Machine-learning estimates, not calculations

4H-SiC, V_Si vacancy beside a Si_C substitution
functional: ML-estimated HSE06
remark: shallow levels aren't counted
position of the +3/+2 level above the VBM: 0.02 eV

cubic Sc2O3, vacancy on the Sc site beside substitutional As on the Sc sublattice
functional: surrogate HSE06
pair binding energy at total charge +3: 0.34 eV

zinc-blende GaP, Ti_Ga-V_P complex
functional: ML-predicted HSE06
remark: shallow levels aren't counted
transition level above valence band (+2/+1): 0.49 eV

wurtzite GaN (P63mc), Na_Ga substitution next to P replacing a N atom
functional: estimated HSE06
charge-conserving binding energy for Na_Ga(0) + P_N(0) → Na_Ga–P_N(0): 1.15 eV

sapphire (Al2O3), Sn_Al substitutional defect and a single Li atom replacing Al side by side
functional: surrogate HSE06
remark: shallow levels aren't counted
energy of the +1/0 transition below the conduction band bottom: 7.28 eV

wurtzite AlN, interstitial C next to interstitial K
functional: ML-predicted HSE06
binding energy evaluated at the valence band's top: -1.54 eV

h-BN (P63/mmc), B-on-N substitution paired with the Ge-on-B substitution at nearest-neighbour distance
functional: surrogate HSE06
binding energy associated with B_N(-1) + Ge_B(+1) → B_N–Ge_B(0): 2.72 eV

monoclinic HfO2, complex of O at an interstitial site and Ba at a site normally held by Hf at nearest-neighbour separation
functional: ML-predicted HSE06
binding energy of the complex formed via Ba_Hf(0) + O_i(+1) → Ba_Hf–O_i(+1): 1.53 eV

β-Ga2O3 (C2/m), nearest-neighbor pair of N in place of one O atom and substitutional I on the O sublattice
functional: surrogate HSE06
pair binding energy for a Fermi level at the conduction band's bottom: 0.64 eV

c-Si, single Pd atom replacing Si and Pt at a site normally held by Si side by side
functional: surrogate HSE06
association energy for Pd_Si(-1) + Pt_Si(-1) → Pd_Si–Pt_Si(-2): 1.02 eV

wurtzite BeO, Br on O's site next to interstitial Na
functional: ML-HSE06
binding energy (positive if they attract) (Br_O(+1) + Na_i(+1) → Br_O–Na_i(+2)): -0.61 eV

monoclinic ZrO2, N_O substitution paired with W substituting for Zr
functional: ML-HSE06
binding energy, neutral complex from neutral partners: 2.73 eV

ZnSe (F-43m), interstitial F diffusion, zinc-blende, charge +1
functional: surrogate r2SCAN
migration enthalpy: 1 eV

ZnO, interstitial Fe [+1], wurtzite
functional: ML-predicted r2SCAN
kinetic barrier to long-range diffusion: 0.47 eV

MgO, diffusing P interstitials with charge +5, rock-salt
functional: surrogate r2SCAN
hopping barrier for long-range diffusion: 3.38 eV

diamond, nearest-neighbour configuration of In substituting for C and Si occupying one C site
functional: estimated HSE06
binding energy (positive if they attract) (Fermi level at the conduction band's bottom): -2.66 eV